Within ML-r2SCAN+U+rVV10, vanadium(III) oxyfluoride (VOF) (#59) is found to have a predicted gap slope with log volume of 0.82 eV.